Hg in Ag at 550 K by ML-DFT (r2SCAN) -> free energy of solute segregation to grain boundaries -0.1 eV
CuMgCr<sub>4</sub>Se<sub>8</sub> (F-43m), (311) surface by ML-r2SCAN+rVV10 -> electron work function 5.4 eV
Hf7TiO16 (I-4m2), (100) surface by ML-r2SCAN+rVV10 -> surface formation energy 1.7 J/m²
AuIr<sub>3</sub>Ge<sub>2</sub> (P6/mmm) by ML-DFT (r2SCAN) (remark: without LO-TO splitting) -> ω<sub>max</sub>(Γ) 275 1/cm